Estimated by a model fitted to DFT

## TiRe(100)/LaOBr(001) interface
estimated r²SCAN+rVV10 results
remark: this method failed a lab check: work of separation
work of separation: 0.5 J/m²

## Pm-3m LaPd3(111) on Cmcm SrSn(010)
estimated r²SCAN+rVV10 results
work of separation: 1.4 J/m²

## Ni3Sn4(100)/trigonal SiO2(10-10) interface
estimated r²SCAN+rVV10 results
remark: this method failed a lab check: work of separation
work of separation: 2.2 J/m²

## TaC(100)/NbRh3(100) interface
estimated r²SCAN+rVV10 results
work of separation: 3.3 J/m²

## HfGe2(021)/Ge(110) interface
estimated r²SCAN+rVV10 results
remark: this method failed a lab check: work of separation
work of separation: 1.5 J/m²

## P2O5(100)/Rb2PtCl6(110) interface
estimated r²SCAN+rVV10 results
work of separation: 0.2 J/m²

## Cr3C(011)/MnPd(101) interface
estimated r²SCAN+rVV10 results
work of separation: 4.1 J/m²

## Ta(100)/OsSi(100) interface
estimated r²SCAN+rVV10 results
remark: this method failed a lab check: work of separation
work of separation: 5.5 J/m²